Surrogate-model predictions

4H-SiC, Ga dopant on a C site next to a Fe dopant on a Si site by ML-estimated hybrid DFT (HSE06) -> binding energy (energy cost of separating the pair) for Fe_Si[0] + Ga_C[+1] → (Fe_Si–Ga_C)[+1] 1.69 eV
baddeleyite-type HfO2, interstitial Na next to a La dopant on a Hf site by estimated hybrid DFT (HSE06) -> binding energy (energy cost of separating the pair) for La_Hf[−1] + Na_i[+1] → (La_Hf–Na_i)[0] 0.37 eV
diamond cubic Si [Fd-3m], Au on Si's site next to W on Si's site by surrogate hybrid DFT (HSE06) -> binding energy (energy cost of separating the pair) for Fermi energy at the valence band edge 0.84 eV